Surrogate-model predictions

- aluminum arsenide (AlAs) (F-43m, No. 216), diffusion of As-site P via As vacancies, zinc-blende, q = +1: surrogate r2SCAN migration barrier 2.5 eV
- gallium oxide (Ga2O3) (C2/m, No. 12), Au hopping between interstitial positions, β-phase, q = -1: ML-predicted r2SCAN migration barrier 0.81 eV
- quartz (silica) (P3_221, No. 154), F_i-Si_i: estimated HSE06 (remark: shallow levels aren't counted) E(-1/-2) - E_VBM 7.54 eV
- cubic boron nitride, C_N-Na_B: ML-predicted HSE06 (remark: shallow levels aren't counted) E(-1/-2) - E_VBM 3.07 eV
- InGaZnO4 (P2/m), Hf on Zn's site next to La on Zn's site, an ordered alloy: surrogate HSE06 Eb for neutral pair from neutral constituents (> 0 is attractive) -0.41 eV
- 4H-silicon carbide, vanadium substitutional on Si next to a Zr substitutional on C: estimated HSE06 (remark: shallow levels aren't counted) E(+1/0) - E_VBM 1.76 eV
- wurtzite GaN (P63mc), Be on Ga's site next to interstitial O: estimated HSE06 Eb for (Be_Ga–O_i)′ from Be_Ga′ + O_i^{×} (> 0 is attractive) 0.73 eV
- indium phosphide (InP) (F-43m, No. 216), He hopping between interstitial positions, zinc-blende, q = 0: ML-predicted r2SCAN migration barrier 0.84 eV